glassy Al32.5Ca5.1Si5.1O43.5N13.7 by ML-r2SCAN+rVV10 (remark: a learned potential made the glass) -> formation energy -2.72 eV/atom
amorphous Te54Li37Fe9 oxide by ML-r2SCAN+rVV10 (remark: a learned potential made the glass) -> formation energy -1.52 eV/atom
glassy tin scandium aluminum oxide (Sn0.73Sc0.2Al0.07O1.865) by ML-r2SCAN+rVV10 (remark: a learned potential made the glass) -> formation energy -2.20 eV/atom
glassy gallium zinc oxide (Ga0.56Zn0.44O1.28) by ML-r2SCAN+rVV10 (remark: a learned potential made the glass) -> formation energy -1.83 eV/atom
amorphous Si48La27Zr25 oxide by ML-r2SCAN+rVV10 (remark: a learned potential made the glass) -> formation energy -3.38 eV/atom
glassy Ge3Te2 by ML-r2SCAN+rVV10 (remark: a learned potential made the glass) -> formation energy 0.11 eV/atom
glassy Si27.8Al7.4Zr3.9O33.5N27.4 by ML-r2SCAN+rVV10 (remark: a learned potential made the glass) -> formation energy -2.14 eV/atom
glassy Se-Ga-Sb-Ti (15 at.% Ga, 13 at.% Sb and 11 at.% Ti, balance Se) by ML-r2SCAN+rVV10 (remark: a learned potential made the glass) -> formation energy -0.59 eV/atom
amorphous Zr82Y12Al6 oxynitride with 33% N by ML-r2SCAN+rVV10 (remark: a learned potential made the glass) -> formation energy -2.96 eV/atom
glassy hafnium silicon aluminum oxide (Hf0.74Si0.2Al0.06O1.97) by ML-r2SCAN+rVV10 (remark: a learned potential made the glass) -> formation energy -3.53 eV/atom
glassy Te-Se-Ge (24 at.% Se and 19 at.% Ge, balance Te) by ML-r2SCAN+rVV10 (remark: a learned potential made the glass) -> formation energy 0.00 eV/atom
glassy Ga-Hf-O (cation ratio Ga:Hf = 79:21) by ML-r2SCAN+rVV10 (remark: a learned potential made the glass) -> formation energy -2.41 eV/atom
glassy Ge-Te-Se (30 at.% Te and 25 at.% Se, balance Ge) by ML-r2SCAN+rVV10 (remark: a learned potential made the glass) -> formation energy -0.03 eV/atom
glassy Si:H (20 at.% H, mass density 2.229 g cm⁻³) by ML-r2SCAN+rVV10 (remark: a learned potential made the glass) -> formation energy 0.25 eV/atom
glassy Hf16.5Nb10.5Si8.1O43.5N21.4 by ML-r2SCAN+rVV10 (remark: a learned potential made the glass) -> formation energy -2.62 eV/atom
glassy As-Se-Ta-Sb (27 at.% Se, 25 at.% Ta and 14 at.% Sb, balance As) by ML-r2SCAN+rVV10 (remark: a learned potential made the glass) -> formation energy -0.35 eV/atom
melt-quenched amorphous Co-B-Si (22 at.% B and 6 at.% Si, balance Co) by ML-r2SCAN (remark: a learned potential made the glass) -> formation energy -0.02 eV/atom
glassy Si28.7Ti6.7O52.3N12.3 by ML-r2SCAN+rVV10 (remark: a learned potential made the glass) -> formation energy -2.59 eV/atom
glassy Al31.2Si6.5Sr5.6O39.1N17.6 by ML-r2SCAN+rVV10 (remark: a learned potential made the glass) -> formation energy -2.57 eV/atom
glassy Te-Se-As-Si (14 at.% Se, 12 at.% As and 8 at.% Si, balance Te) by ML-r2SCAN+rVV10 (remark: a learned potential made the glass) -> formation energy 0.04 eV/atom
glassy La-Ga-Te-In (33 at.% Ga, 16 at.% Te and 12 at.% In, balance La) by ML-r2SCAN+rVV10 (remark: a learned potential made the glass) -> formation energy -0.74 eV/atom
glassy Si29.2Ca8.7O52.2N9.9 by ML-r2SCAN+rVV10 (remark: a learned potential made the glass) -> formation energy -2.74 eV/atom
glassy SiC (mass density 2.598 g cm⁻³) by ML-r2SCAN+rVV10 (remark: a learned potential made the glass) -> formation energy 0.24 eV/atom
amorphous Si52P26Ni22 oxide by ML-r2SCAN+rVV10 (remark: a learned potential made the glass) -> formation energy -2.62 eV/atom
glassy tin tellurium yttrium oxide (Sn0.63Te0.21Y0.16O1.92) by ML-r2SCAN+rVV10 (remark: a learned potential made the glass) -> formation energy -1.95 eV/atom
amorphous Te58Ta42 oxide by ML-r2SCAN+rVV10 (remark: a learned potential made the glass) -> formation energy -1.97 eV/atom
amorphous Ni67Al18B15 by ML-r2SCAN (remark: a learned potential made the glass) -> formation energy -0.26 eV/atom
glassy zinc aluminum tin gallium oxide (Zn0.48Al0.22Sn0.19Ga0.11O1.355) by ML-r2SCAN+rVV10 (remark: a learned potential made the glass) -> formation energy -2.04 eV/atom
glassy Se-Sb-S (25 at.% Sb and 22 at.% S, balance Se) by ML-r2SCAN+rVV10 (remark: a learned potential made the glass) -> formation energy -0.06 eV/atom
glassy aluminum zirconium silicon oxide (Al0.6Zr0.3Si0.1O1.7) by ML-r2SCAN+rVV10 (remark: a learned potential made the glass) -> formation energy -3.33 eV/atom
glassy Te-Se (7 at.% Se, balance Te) by ML-r2SCAN+rVV10 (remark: a learned potential made the glass) -> formation energy 0.13 eV/atom
glassy Al-Si-O (cation ratio Al:Si = 95:5) by ML-r2SCAN+rVV10 (remark: a learned potential made the glass) -> formation energy -3.21 eV/atom